# Output of a DFT surrogate for possibly hypothetical materials

compound  space group  functional  remark  result
a-As–P–Se (17 at.% As, 20 at.% P and 63 at.% Se)  -  ML-r²SCAN with HSE06's shift  a learned potential made the glass; this method failed a lab check  estimated Tauc bandgap Eg 1.6 eV
tetragonal In₅Bi₃(2 1 1) slab  I4/mcm  an ML model of the study of adsorption in HSE06+D4 (starting from r²SCAN's structures)  -  E_ads(H) from HSE06+D4 0.4 eV
monoclinic Cs₁₅Rb₂RuBr₇Cl₁₄  P2₁/c  ML-r²SCAN+rVV10  -  bulk modulus B 15 GPa
TiSi/N-terminated diamond (111)  -  ML-r²SCAN with HSE06 band edges  this method failed a lab check  Schottky barrier to the conduction band 1.7 eV
amorphous Sn79Zn11Te10 oxide  -  ML-r2SCAN  a learned potential made the glass  static relative permittivity εr 15
amorphous Al55Sb3Te36S6  -  ML-r²SCAN with HSE06's shift  a learned potential made the glass; this method failed a lab check  estimated Tauc bandgap Eg 1.6 eV
a-In₀.₆₆Ta₀.₁₈Zn₀.₁Sn₀.₀₆Ox  -  ML-r2SCAN  a learned potential made the glass  static relative permittivity εr 17
AlInAs₂ (112) [zincblende (110)]/monoclinic Ga₂O₃ (100) stack, coincidence cell 2  -  ML-r²SCAN+rVV10 with HSE06 band edges  -  valence band lineup (AlInAs₂ measured from Ga₂O₃) 3.1 eV
MgS₁₋ₓTeₓ (x = 0.0625)/In₀.₅Al₀.₃₁₂₅Ga₀.₁₈₇₅P heterojunction on a (001) InP substrate  -  ML-HSE06 + spin-orbit coupling  this method failed a lab check  conduction band lineup (In₀.₅Al₀.₃₁₂₅Ga₀.₁₈₇₅P measured from MgS₀.₉₃₇₅Te₀.₀₆₂₅) -0.4 eV
monoclinic Rb₂Y₂Sc₂Te₇O₂₅  P2  ML-r2SCAN  -  electronic part of the relative permittivity (εel) 3.9
a-Hf-Y-Si-O-N (cation ratio Hf:Y:Si = 63:28:9, N/(N+O) = 0.36)  -  ML-r²SCAN with HSE06's shift  a learned potential made the glass; this method failed a lab check  estimated Tauc bandgap Eg 3.6 eV
tetragonal Ti₂PdCu(0 0 1) slab  P4/mmm  ML-r2SCAN  -  E_vac − EF 4.4 eV